Learned estimates of DFT results for materials that may not exist.

ML-r2SCAN with hybrid band edges run on single-layer MoSe2 with an amorphous HoScO3 overlayer (remark: a learned potential made the glass; this method failed a lab check; 4f levels left out) finished: conduction-band offset ΔEc (HoScO3 relative to MoSe2) = 2.85 eV
ML-r2SCAN with hybrid band edges run on In2AsP with an amorphous AlScO3 overlayer (remark: a learned potential made the glass; this method failed a lab check) finished: conduction-band offset ΔEc (AlScO3 relative to In2AsP) = 3.23 eV
ML-r2SCAN with hybrid band edges run on GaN with an amorphous Zr0.8Mg0.2O1.9 overlayer (remark: a learned potential made the glass; this method failed a lab check) finished: conduction-band offset ΔEc (Zr0.8Mg0.2O1.9 relative to GaN) = 1.48 eV
ML-r2SCAN with hybrid band edges run on InP with an amorphous Si0.3Ti0.7O2 overlayer (remark: a learned potential made the glass; this method failed a lab check) finished: conduction-band offset ΔEc (Ti0.7Si0.3O2 relative to InP) = 1.75 eV
ML-r2SCAN with hybrid band edges run on amorphous In0.5Mg0.5O1.71N0.19 on 3C-SiC (remark: a learned potential made the glass; this method failed a lab check) finished: conduction-band offset ΔEc (In0.5Mg0.5O1.71N0.19 relative to 3C-SiC) = -0.07 eV
ML-r2SCAN with hybrid band edges run on GaN with an amorphous Sc0.8Lu0.2O1.5 overlayer (remark: a learned potential made the glass; this method failed a lab check) finished: conduction-band offset ΔEc (Sc0.8Lu0.2O1.5 relative to GaN) = 1.66 eV
ML-r2SCAN with hybrid band edges run on Ge with an amorphous Si0.6In0.4O1.8 overlayer (remark: a learned potential made the glass; this method failed a lab check) finished: conduction-band offset ΔEc (Si0.6In0.4O1.8 relative to Ge) = 1.37 eV
ML-r2SCAN with hybrid band edges run on 4H-SiC with an amorphous Sc0.7Zr0.3O1.65 overlayer (remark: a learned potential made the glass; this method failed a lab check) finished: conduction-band offset ΔEc (Sc0.7Zr0.3O1.65 relative to 4H-SiC) = 0.48 eV
ML-r2SCAN with hybrid band edges, after melting in r2SCAN run on single-layer WS2 with an amorphous Si0.6Al0.4O1.8 overlayer (remark: this method failed a lab check) finished: conduction-band offset ΔEc (Si0.6Al0.4O1.8 relative to WS2) = 2.34 eV
ML-r2SCAN with hybrid band edges run on single-layer MoTe2 with an amorphous Hf0.7Nb0.3O1.56N0.39 overlayer (remark: a learned potential made the glass; this method failed a lab check) finished: conduction-band offset ΔEc (Hf0.7Nb0.3O1.56N0.39 relative to MoTe2) = 0.58 eV
ML-r2SCAN with hybrid band edges run on single-layer MoTe2 with an amorphous Ga0.6Y0.4O1.5 overlayer (remark: a learned potential made the glass; this method failed a lab check) finished: conduction-band offset ΔEc (Ga0.6Y0.4O1.5 relative to MoTe2) = 1.06 eV
ML-r2SCAN with hybrid band edges run on GaN with an amorphous Al0.6Ta0.4O1.63N0.18 overlayer (remark: a learned potential made the glass; this method failed a lab check) finished: conduction-band offset ΔEc (Al0.6Ta0.4O1.63N0.18 relative to GaN) = 1.73 eV
ML-r2SCAN with hybrid band edges run on GaN with an amorphous Y0.6Ho0.4O1.5 overlayer (remark: a learned potential made the glass; this method failed a lab check; 4f levels left out) finished: conduction-band offset ΔEc (Y0.6Ho0.4O1.5 relative to GaN) = 1.31 eV
ML-r2SCAN with hybrid band edges run on GaN with an amorphous V0.6Ge0.4O2.3 overlayer (remark: a learned potential made the glass; this method failed a lab check) finished: conduction-band offset ΔEc (V0.6Ge0.4O2.3 relative to GaN) = 0.96 eV
ML-r2SCAN with hybrid band edges run on amorphous Ca0.5La0.5O1.07N0.12 on GaN (remark: a learned potential made the glass; this method failed a lab check) finished: conduction-band offset ΔEc (Ca0.5La0.5O1.07N0.12 relative to GaN) = 0.90 eV
ML-r2SCAN with hybrid band edges run on 4H-SiC with an amorphous Ca2Bi2O5 overlayer (remark: a learned potential made the glass; this method failed a lab check) finished: conduction-band offset ΔEc (Ca2Bi2O5 relative to 4H-SiC) = -0.72 eV
ML-r2SCAN with hybrid band edges run on 4H-SiC with an amorphous Ca0.5Ta0.5O1.5N0.17 overlayer (remark: a learned potential made the glass; this method failed a lab check) finished: conduction-band offset ΔEc (Ca0.5Ta0.5O1.5N0.17 relative to 4H-SiC) = 0.10 eV
ML-r2SCAN with hybrid band edges run on GaN with an amorphous Ti0.7Y0.3O1.85 overlayer (remark: a learned potential made the glass; this method failed a lab check) finished: conduction-band offset ΔEc (Ti0.7Y0.3O1.85 relative to GaN) = 0.83 eV
ML-r2SCAN with hybrid band edges run on amorphous Hf0.6Sc0.4O1.8 on GaN (remark: a learned potential made the glass; this method failed a lab check) finished: conduction-band offset ΔEc (Hf0.6Sc0.4O1.8 relative to GaN) = 1.82 eV
ML-r2SCAN with hybrid band edges run on GaN with an amorphous Ga0.8Lu0.2O1.09N0.27 overlayer (remark: a learned potential made the glass; this method failed a lab check) finished: conduction-band offset ΔEc (Ga0.8Lu0.2O1.09N0.27 relative to GaN) = 0.39 eV
ML-r2SCAN with hybrid band edges run on amorphous La0.6Si0.4O1.24N0.31 on GaN (remark: a learned potential made the glass; this method failed a lab check) finished: conduction-band offset ΔEc (La0.6Si0.4O1.24N0.31 relative to GaN) = 2.02 eV
ML-r2SCAN with hybrid band edges run on GaAs with an amorphous Ac0.6La0.4O1.5 overlayer (remark: a learned potential made the glass; this method failed a lab check) finished: conduction-band offset ΔEc (Ac0.6La0.4O1.5 relative to GaAs) = 1.70 eV
ML-r2SCAN with hybrid band edges run on InP with an amorphous Ga0.5Ta0.5O1.45N0.36 overlayer (remark: a learned potential made the glass; this method failed a lab check) finished: conduction-band offset ΔEc (Ga0.5Ta0.5O1.45N0.36 relative to InP) = 1.73 eV
ML-r2SCAN with hybrid band edges run on InGaAs2 with an amorphous NGaO3 overlayer (remark: a learned potential made the glass; this method failed a lab check) finished: conduction-band offset ΔEc (NGaO3 relative to InGaAs2) = 2.30 eV
ML-r2SCAN with hybrid band edges run on 4H-SiC with an amorphous LuScO3 overlayer (remark: a learned potential made the glass; this method failed a lab check) finished: conduction-band offset ΔEc (LuScO3 relative to 4H-SiC) = 0.36 eV
ML-r2SCAN with hybrid band edges run on 4H-SiC with an amorphous B0.7Sc0.3O0.91N0.39 overlayer (remark: a learned potential made the glass; this method failed a lab check) finished: conduction-band offset ΔEc (B0.7Sc0.3O0.91N0.39 relative to 4H-SiC) = 1.90 eV
ML-r2SCAN with hybrid band edges run on InGaAs2 with an amorphous P0.6Al0.4O2.1 overlayer (remark: a learned potential made the glass; this method failed a lab check) finished: conduction-band offset ΔEc (P0.6Al0.4O2.1 relative to InGaAs2) = 4.80 eV
ML-r2SCAN with hybrid band edges run on single-layer MoS2 with an amorphous Mg0.7Y0.3O1.15 overlayer (remark: a learned potential made the glass; this method failed a lab check) finished: conduction-band offset ΔEc (Mg0.7Y0.3O1.15 relative to MoS2) = 3.20 eV
ML-r2SCAN with hybrid band edges run on Si with an amorphous Hf0.8Ta0.2O2.1 overlayer (remark: a learned potential made the glass; this method failed a lab check) finished: conduction-band offset ΔEc (Hf0.8Ta0.2O2.1 relative to Si) = 1.24 eV
ML-r2SCAN with hybrid band edges run on single-layer MoSe2 with an amorphous Ge0.9Dy0.1O1.95 overlayer (remark: a learned potential made the glass; this method failed a lab check; 4f levels left out) finished: conduction-band offset ΔEc (Ge0.9Dy0.1O1.95 relative to MoSe2) = 0.28 eV
ML-r2SCAN with hybrid band edges run on Ge with an amorphous B0.9Nb0.1O1.6 overlayer (remark: a learned potential made the glass; this method failed a lab check) finished: conduction-band offset ΔEc (B0.9Nb0.1O1.6 relative to Ge) = 2.99 eV
ML-r2SCAN with hybrid band edges run on 4H-SiC with an amorphous La0.8Be0.2O1.6 overlayer (remark: a learned potential made the glass; this method failed a lab check) finished: conduction-band offset ΔEc (La0.8Be0.2O1.6 relative to 4H-SiC) = 0.48 eV